Machine-learning estimates, not calculations

{"compound": "monoclinic HfO2", "space_group": "P21/c", "system": "Lu on Hf's site next to interstitial K", "method": "ML-predicted HSE", "pair binding energy (energy released on pairing) for Fermi level at the host's own trapped hole's level [eV]": 0.05}
{"compound": "2H-MoS2", "space_group": "P63/mmc", "system": "F on S's site next to Mn on Mo's site", "method": "ML-HSE", "pair binding energy (energy released on pairing) for F(S)^{+1} + Mn(Mo)^{0} -> (F(S)–Mn(Mo))^{+1} [eV]": 0.26}
{"compound": "wurtzite GaN", "space_group": "P63mc", "system": "O on N's site next to interstitial Be", "method": "ML-predicted HSE", "pair binding energy (energy released on pairing) for Fermi level at the conduction band minimum [eV]": 0.04}
{"compound": "monoclinic HZO (HfZrO4)", "space_group": "Pc", "system": "Ga–Zn defect pair (Ga(Hf)–Zn(Hf)), alloy with ordered site occupancy", "method": "ML-predicted HSE", "pair binding energy (energy released on pairing) for Ga(Hf)^{+1} + Zn(Hf)^{+1} -> (Ga(Hf)–Zn(Hf))^{+2} [eV]": 0.79}
{"compound": "indium phosphide (InP)", "system": "Hf–H defect pair (Hf(In)–H(i))", "method": "ML-HSE", "pair binding energy (energy released on pairing) for neutral defects [eV]": 0.83}
{"compound": "4H-silicon carbide", "space_group": "P6_3mc", "system": "Cr–H defect pair (Cr(i)–H(i))", "method": "ML-HSE", "pair binding energy (energy released on pairing) for Cr(i)^{+2} + H(i)^{+1} -> (Cr(i)–H(i))^{+3} [eV]": -0.44}
{"compound": "wurtzite beryllium oxide", "space_group": "P6_3mc", "system": "La–Mg defect pair (La(Be)–Mg(Be))", "method": "ML-HSE", "pair binding energy (energy released on pairing) for neutral defects [eV]": 0.55}
{"compound": "2H-tungsten diselenide", "system": "La–Fe defect pair (La(W)–Fe(i))", "method": "ML-HSE", "pair binding energy (energy released on pairing) for La(W)^{-1} + Fe(i)^{+2} -> (La(W)–Fe(i))^{+1} [eV]": 1.13}
{"compound": "α-quartz SiO2", "space_group": "P3221", "system": "Na on Si's site next to interstitial O", "method": "ML-estimated HSE", "pair binding energy (energy released on pairing) for Fermi level at the valence band maximum [eV]": 2.47}
{"compound": "β-silicon nitride", "system": "Ag–Sc defect pair (Ag(Si)–Sc(Si))", "method": "ML-estimated HSE", "pair binding energy (energy released on pairing) for neutral defects [eV]": 0.64}
{"compound": "silicon (Si)", "system": "C–Mn defect pair (C(i)–Mn(i))", "method": "ML-predicted HSE", "pair binding energy (energy released on pairing) for neutral defects [eV]": 2.25}
{"compound": "monoclinic zirconia", "space_group": "P2_1/c", "system": "Ga–Mn defect pair (Ga(Zr)–Mn(Zr))", "method": "ML-HSE", "pair binding energy (energy released on pairing) for Ga(Zr)^{-1} + Mn(Zr)^{-3} -> (Ga(Zr)–Mn(Zr))^{-4} [eV]": -0.25}
{"compound": "HfSiO4", "space_group": "I41/amd", "system": "Y on Hf's site next to interstitial vanadium (V, which isn't a vacancy)", "method": "surrogate HSE", "pair binding energy (energy released on pairing) for Y(Hf)^{-1} + vanadium(i)^{0} -> (Y(Hf)–vanadium(i))^{-1} [eV]": 0.28}
{"compound": "β-gallium oxide", "system": "Ag–Zn defect pair (Ag(Ga)–Zn(Ga))", "method": "estimated HSE", "pair binding energy (energy released on pairing) for neutral defects [eV]": 0.53}
{"compound": "α-tin monoxide", "space_group": "P4/nmm", "system": "C–K defect pair (C(O)–K(Sn))", "method": "estimated HSE", "pair binding energy (energy released on pairing) for C(O)^{+4} + K(Sn)^{-1} + h⁺ -> (C(O)–K(Sn))^{+4} [eV]": 2.02}
{"compound": "germanium (Ge)", "system": "Cr–H defect pair (Cr(i)–H(i))", "method": "ML-estimated HSE", "pair binding energy (energy released on pairing) for Cr(i)^{+1} + H(i)^{0} -> (Cr(i)–H(i))^{+1} [eV]": 1.64}
{"compound": "gallium arsenide (GaAs)", "system": "Ag–Ca defect pair (Ag(Ga)–Ca(Ga))", "method": "ML-predicted HSE", "pair binding energy (energy released on pairing) for Fermi level at the valence band maximum [eV]": 0.24}
{"compound": "aluminum nitride (AlN)", "system": "pair made of a Sc-for-Al substitution and vanadium in an interstitial position", "method": "surrogate HSE", "pair binding energy (energy released on pairing) for neutral defects [eV]": 0.64}
{"compound": "alpha-alumina", "system": "Be–Mn defect pair (Be(Al)–Mn(i))", "method": "ML-predicted HSE", "pair binding energy (energy released on pairing) for Be(Al)^{0} + Mn(i)^{+3} -> (Be(Al)–Mn(i))^{+3} [eV]": 2.37}
{"compound": "zinc-blende ZnS", "space_group": "F-43m", "system": "Hf on Zn's site next to interstitial H", "method": "ML-HSE", "pair binding energy (energy released on pairing) for Fermi level in the middle of the gap [eV]": 0.69}
{"compound": "sinoite (disilicon dinitride oxide)", "system": "pair made of an Y-for-Si substitution and vanadium in an interstitial position", "method": "estimated HSE", "pair binding energy (energy released on pairing) for Y(Si)^{-1} + vanadium(i)^{+1} -> (Y(Si)–vanadium(i))^{0} [eV]": 1.38}
{"compound": "gallium phosphide (GaP)", "system": "In–Y defect pair (In(Ga)–Y(Ga))", "method": "ML-predicted HSE", "pair binding energy (energy released on pairing) for In(Ga)^{0} + Y(Ga)^{0} -> (In(Ga)–Y(Ga))^{0} [eV]": -0.02}
{"compound": "monoclinic IGZO (InGaZnO4)", "space_group": "P2/m", "system": "Ag–Ag defect pair (Ag(Zn)–Ag(Zn)), alloy with ordered site occupancy", "method": "estimated HSE", "pair binding energy (energy released on pairing) for neutral defects [eV]": 0.26}
{"compound": "2H-WS2", "space_group": "P63/mmc", "system": "Mg on W's site next to interstitial H", "method": "ML-estimated HSE", "pair binding energy (energy released on pairing) for Fermi level in the middle of the gap [eV]": 1.84}
{"compound": "rutile tin dioxide", "system": "In–Mg defect pair (In(Sn)–Mg(Sn))", "method": "ML-HSE", "pair binding energy (energy released on pairing) for neutral defects [eV]": 1.04}
{"compound": "rhombohedral perovskite lanthanum aluminate", "system": "Si–Zn defect pair (Si(La)–Zn(Al))", "method": "estimated HSE", "pair binding energy (energy released on pairing) for Fermi level in the middle of the gap [eV]": 0.5}
{"compound": "cubic BAs", "space_group": "F-43m", "system": "Br on As's site next to Mg on B's site", "method": "estimated HSE", "pair binding energy (energy released on pairing) for neutral defects [eV]": 2.56}
{"compound": "cubic diamond (carbon)", "system": "Be–Co defect pair (Be(C)–Co(i))", "method": "ML-HSE", "pair binding energy (energy released on pairing) for Fermi level in the middle of the gap [eV]": 3.57}
{"compound": "zinc-blende SiGe", "space_group": "F-43m", "system": "B on Ge's site next to N on Si's site, an ordered alloy", "method": "ML-estimated HSE", "pair binding energy (energy released on pairing) for B(Ge)^{-1} + N(Si)^{+1} -> (B(Ge)–N(Si))^{0} [eV]": 0.17}
{"compound": "zinc oxide (ZnO)", "system": "C–N defect pair (C(O)–N(O))", "method": "ML-predicted HSE", "pair binding energy (energy released on pairing) for neutral defects [eV]": 1.03}
{"compound": "bixbyite yttrium oxide", "system": "Sn–Be defect pair (Sn(Y)–Be(i))", "method": "ML-HSE", "pair binding energy (energy released on pairing) for Sn(Y)^{-2} + Be(i)^{0} -> (Sn(Y)–Be(i))^{-2} [eV]": 1.13}
{"compound": "cubic indium oxide", "system": "Ti–Li defect pair (Ti(In)–Li(i))", "method": "ML-HSE", "pair binding energy (energy released on pairing) for Ti(In)^{+1} + Li(i)^{+1} -> (Ti(In)–Li(i))^{+2} [eV]": -0.24}